crystal; space group; theory; remark; predicted offset of the absorption onset above the band gap [eV]
Li₂Gd₂Ti₃S₁₀; I4/mmm; ML-r2SCAN shifted to the HSE06 gap; -; 0.385
ordered K₀.₇₅Rb₀.₂₅Al₀.₇₅Ga₀.₂₅I₄; Pnma; ML-r2SCAN+rVV10 shifted to the HSE06 gap; -; 0.107
NdCrOS₂; C2/m; ML-r2SCAN shifted to the HSE06 gap; 4f levels left out; 0.703
Ca5YWO7F5; P1; ML-r2SCAN+rVV10 shifted to the HSE06 gap; -; 0.175
Ag2IF; Cmce; ML-r2SCAN shifted to the HSE06 gap; -; 0.512
Mn₃OF₅; C2/m; ML-r2SCAN+U shifted to the HSE06 gap; -; 0.096
KPrMo₂O₈; P4/nnc; ML-r2SCAN shifted to the HSE06 gap; 4f levels left out; 0.219
Rb4MoO5; C2/c; ML-r2SCAN shifted to the HSE06 gap; -; 0.133
TlFeInF₆; P4₂nm; ML-r2SCAN+U shifted to the HSE06 gap; -; 1.228
Sr₄Zn₇H₂₁; P2; ML-r2SCAN shifted to the HSE06 gap; -; 0.427
ordered MnNiBr₀.₅Cl₃.₅; P1; ML-r2SCAN+U shifted to the HSE06 gap; -; 0.180
CaZrCl₆; Pmn2₁; ML-r2SCAN+rVV10 shifted to the HSE06 gap; -; 0.087
La2Si4CAs6; P21/c; ML-r2SCAN shifted to the HSE06 gap; -; 0.520
LaAu2SiS4; P42/nbc; ML-r2SCAN+rVV10 shifted to the HSE06 gap; -; 0.762
Ge₁₁H₁₂N₂O₄S; P1̄; ML-r2SCAN+rVV10 shifted to the HSE06 gap; -; 0.150
LaAg₂BiO₄; P2/m; ML-r2SCAN shifted to the HSE06 gap; -; 0.746